As for BeCuBr, its ML-estimated lattice thermal conductivity is 1.25 W/(m K).
As for SrCuPt, its ML-estimated lattice thermal conductivity is 4.50 W/(m K).